Rough figures, taken from calculations and perturbed at random

Calculations on a complex of titanium at a hafnium site and zirconium at a hafnium site in polar orthorhombic HfO2 with approximate HSE06 yield a binding energy (positive if they attract) (Ti_Hf(+1) + Zr_Hf(0) → Ti_Hf–Zr_Hf(+1)) of 0.3 eV.